Estimated by a model fitted to DFT

hexagonal LiPd (0001) deposited on trigonal Ti2O (10-10) by ML-estimated r2SCAN+rVV10 → work of separation 4.3 J/m²
cubic SrF2 (111) deposited on cubic Li2Te (111) by ML-estimated r2SCAN+rVV10 → work of separation 0.37 J/m²
hexagonal Ti5Si3 (10-10) deposited on cubic GaP (100) by ML-estimated r2SCAN+rVV10 (remark: this method failed a lab check: work of separation) → work of separation 3.03 J/m²
hexagonal AlB2 (0001) deposited on tetragonal Ag2BaGeS4 (100) by ML-estimated r2SCAN+rVV10 (remark: this method failed a lab check: work of separation) → work of separation 1.18 J/m²